Source of all values: a machine-learned model estimating the named method's output, not calculations or measurements. Some random noise has been added.

In this work, the interface segregation energy (referenced to the dopant inside the semiconductor, negative if the best interface site attracts it) for the Mn_i defect at an interface site in the PdCu3 (relaxed from COD 5910109)/silicon (111) stack (remark: an idealized interface) at the surrogate r²SCAN level is -1.57 eV.
The value we adopt for the surrogate r²SCAN segregation energy (energy change on moving the dopant from inside the semiconductor to its most stable interface site) of the palladium (fcc)/SiGe (001) interface with an interstitial sodium atom (remark: an idealized interface) is -1.9 eV.
Here the segregation energy per atom (most stable interface position minus a position inside the semiconductor) for the germanium-on-Si substitution where YRh2 meets silicon (001) (remark: an idealized interface) is given by surrogate r²SCAN as -0.3 eV.
In surrogate r²SCAN, the interface segregation energy (referenced to the dopant inside the semiconductor, negative if the best interface site attracts it) associated with the vanadium interstitial at the interface of Ag3Sn on silicon (001) (remark: an idealized interface) is -1.09 eV.
We report the surrogate r²SCAN bulk-to-interface transfer energy (dopant energy at the best interface site minus that in the semiconductor) for a single platinum interstitial at the interface of silicon (001) with an overlayer of Ta0.7La0.3O2.2 (remark: an idealized interface; a learned potential made the glass) as about -0.68 eV.
